compound & space group & system & theory & remark & charge-state +1 formation energy (E$_{F}$ at the VB maximum) [eV] \\
\hline
GaRhSe & Pbca & F$_\text{Se}$, in the growth that favours it most & ML-r2SCAN with HSE06 band edges & further charges may be stable & 1.27 \\
Mo$_{2}$MnO$_{8}$ & C2/c & Mn$_\text{i}$, in the growth that favours it most & ML-r2SCAN with HSE06 band edges & further charges may be stable & 0.06 \\
SnMgAsP & I2$_{1}$2$_{1}$2$_{1}$ & S$_\text{P}$, in the growth that favours it most & ML-r2SCAN+rVV10 with HSE06 band edges & further charges may be stable & 0.54 \\
K$_{2}$Rb$_{10}$Nd$_{2}$PdO$_{10}$ & P$\bar{1}$ & Pd self-interstitial (Pd$_{\mathrm{i}}$), at the chemical potential limit most favorable to the defect & ML-r2SCAN with HSE06 band edges & further charges may be stable & 0.91 \\
antifluorite dilithium oxide & - & In$_\text{O}$, in the growth that favours it most & ML-r2SCAN with HSE06 band edges & further charges may be stable & 2.40 \\
Ag2CdSnS4 & I-42m & Sb on Sn's site, in the growth that favours it most & ML-r2SCAN+rVV10 with HSE06 band edges & further charges may be stable & -0.04 \\
antifluorite dipotassium telluride & - & Cu$_\text{i}$, in the growth that favours it most & ML-r2SCAN+rVV10 with HSE06 band edges & further charges may be stable & 0.16 \\
Hf2Pd2AlSb & I-42d & Se on Sb's site, in the growth that favours it most & ML-r2SCAN with HSE06 band edges & further charges may be stable & 1.40 \\
magnesium metagermanate & Cmcm & Al$_\text{Mg}$, in the growth that favours it most & ML-r2SCAN with HSE06 band edges & further charges may be stable & -2.04 \\
MoSeS & P63mc & Nb on Mo's site, in the growth that favours it most & ML-r2SCAN+rVV10 with HSE06 band edges & further charges may be stable & 0.95 \\
InScO$_{3}$ & R-3 & N$_\text{O}$, in the growth that favours it most & ML-r2SCAN with HSE06 band edges & further charges may be stable & 1.78 \\
In$_{2}$CuPSe$_{2}$ & I-4m2 & H$_\text{i}$, in the growth that favours it most & ML-r2SCAN with HSE06 band edges & further charges may be stable & 0.98 \\
Mg$_{3}$Dy$_{2}$GeS$_{8}$ & P1 & V$_\text{Mg}$, in the growth that favours it most & ML-r2SCAN with HSE06 band edges & further charges may be stable & 1.30 \\
CuAl2AsSe2 & I-4m2 & Se on As's site, in the growth that favours it most & ML-r2SCAN+rVV10 with HSE06 band edges & further charges may be stable & -0.33 \\
ZnLaPO & P4/nmm & P$_\text{O}$, in the growth that favours it most & ML-r2SCAN with HSE06 band edges & further charges may be stable & 3.01 \\
ZnCdGe$_{2}$P$_{4}$ & I-4 & Eu$_\text{Cd}$, in the growth that favours it most & ML-r2SCAN with HSE06 band edges & further charges may be stable & 1.66 \\
diyttrium dioxide sulfide & P-3m1 & Hf$_\text{Y}$, in the growth that favours it most & ML-r2SCAN with HSE06 band edges & further charges may be stable & -2.79 \\
BeCa3Se4 & P-43m & Se vacancy, in the growth that favours it most & ML-r2SCAN with HSE06 band edges & further charges may be stable & -0.08 \\
AgSr$_{2}$O$_{3}$ & Cmcm & La$_\text{Sr}$, in the growth that favours it most & ML-r2SCAN with HSE06 band edges & further charges may be stable & -0.75 \\
ZnV2O6 & Pbcn & Al on Zn's site, in the growth that favours it most & ML-r2SCAN with HSE06 band edges & further charges may be stable & -2.21 \\
AlZnPS & R3m & Al$_\text{Zn}$, in the growth that favours it most & ML-r2SCAN with HSE06 band edges & further charges may be stable & -1.49 \\
Al2SiO5 & P-1 & Sb on Si's site, in the growth that favours it most & ML-r2SCAN with HSE06 band edges & further charges may be stable & -1.32 \\
GaInO$_{3}$ & R-3 & Ta$_\text{O}$, in the growth that favours it most & ML-r2SCAN with HSE06 band edges & further charges may be stable & 1.81 \\
ZnCdMg$_{2}$Se$_{4}$ & I-42m & F$_\text{Se}$, in the growth that favours it most & ML-r2SCAN+rVV10 with HSE06 band edges & further charges may be stable & -0.09 \\